Estimates, from a fitted model

ML-estimated formation enthalpy [eV atom⁻¹]:
Co₃W₃N: -0.15
LiCu₃Tl₃GeSe₅: -0.41
K3Al2As2P: -0.70
Bi3WClO7: -1.6
Ag₈TiTe₆: -0.25
Li₃InAs₂: -0.69
Ba₉V₃N₁₁: -1.1
Na₂CeSe₃: -1.6
Ba(AsO₃)₂: -2.0
Cu₀.₉₂Co₁.₉₇Fe₀.₁S₄: -0.50
Al2GaNi (Pm-3m): -0.41
AgH₂FO₅: -0.35
Cu3Te4P: -0.09
YbIn5Pd: -0.49
K2OsI6: -0.74
Fe₂(SeO₄)₃(H₂O)₉: -1.0
Ca₆P₂Au₉: -0.78
Li₂HfO₃: -3.1
Rb₆Na₃Eu₃Ag₂Cl₂₀: -2.1
Na3ErBr6: -2.0
TiSiNi₂: -0.66
CsAuCl₄: -1.1
Co₃Zn: -0.07
La₂MnO₃: -3.1